# Estimates from a network trained on simulations for materials that may not exist

[ML-r²SCAN with HSE06's shift] melt-quenched amorphous Si0.85Hf0.09B0.06O1.97 (remark: a learned potential made the glass; this method failed a lab check): estimated Tauc gap energy E_T = 6.8 eV
[ML-r²SCAN with HSE06's shift] melt-quenched amorphous Nb0.13Se0.87 (remark: a learned potential made the glass; this method failed a lab check): estimated Tauc gap energy E_T = 1.3 eV